{"formula": "MnSiP₅", "sg": "Cm, No. 8", "xc": "ML-r2SCANh", "remark": "without LO-TO splitting", "highest Γ-point phonon frequency [cm-1]": 551}
{"formula": "CuZn(SO4)2", "sg": "P21/c", "xc": "ML-r²SCAN", "remark": "without LO-TO splitting", "highest Γ-point phonon frequency [cm-1]": 1246}
{"formula": "lanthanum chromium scandium oxide LaCrScO₆", "sg": "P1̄, No. 2", "xc": "ML-r2SCAN+U", "remark": "without LO-TO splitting", "highest Γ-point phonon frequency [cm-1]": 894}
{"formula": "Li2PtS2", "sg": "Immm", "xc": "ML-r²SCAN", "remark": "without LO-TO splitting", "highest Γ-point phonon frequency [cm-1]": 405}
{"formula": "lanthanum copper indium selenide La₃CuInSe₇", "sg": "P6₃, No. 173", "xc": "ML-r²SCAN", "remark": "without LO-TO splitting", "highest Γ-point phonon frequency [cm-1]": 243}
{"formula": "TaCu₃TeSe₂S", "sg": "Cm, No. 8", "xc": "ML-r²SCAN", "remark": "without LO-TO splitting", "highest Γ-point phonon frequency [cm-1]": 387}
{"formula": "rubidium technetium fluoride RbTc₂F₁₁", "sg": "Ibam, No. 72", "xc": "ML-r²SCAN", "remark": "without LO-TO splitting", "highest Γ-point phonon frequency [cm-1]": 730}
{"formula": "Ti2(CN2)F6", "sg": "P42/mcm", "xc": "ML-r2SCANh", "remark": "without LO-TO splitting", "highest Γ-point phonon frequency [cm-1]": 2268}
{"formula": "GeNb₄Te₄S₄", "sg": "F4̄3m, No. 216", "xc": "ML-r²SCAN", "remark": "without LO-TO splitting", "highest Γ-point phonon frequency [cm-1]": 385}
{"formula": "rubidium terbium thallium sulfide Rb₄Tb₃Tl₃S₁₀", "sg": "C222, No. 21", "xc": "ML-r2SCAN+rVV10", "remark": "without LO-TO splitting", "highest Γ-point phonon frequency [cm-1]": 323}
{"formula": "titanium niobium oxide TiNbO₄", "sg": "C2/m, No. 12", "xc": "ML-r2SCANh", "remark": "without LO-TO splitting", "highest Γ-point phonon frequency [cm-1]": 850}
{"formula": "palladium gallium oxide Pd₃Ga₂O₉", "sg": "C2/m, No. 12", "xc": "ML-r²SCAN", "remark": "without LO-TO splitting", "highest Γ-point phonon frequency [cm-1]": 678}